# Output of a DFT surrogate (not simulated directly)

Crystal  Space group  Case  Theory  Result
SrNi2UO6  R3  at 300 K  ML-r²SCAN+U  heat-capacity-weighted anharmonic linewidth (% of frequency) 2.75
tetragonal BaF10Sc2Zn  #139  300 K  ML-r2SCAN meta-GGA  lattice thermal conductivity κL for 100 nm grains 1.79 W m-1 K-1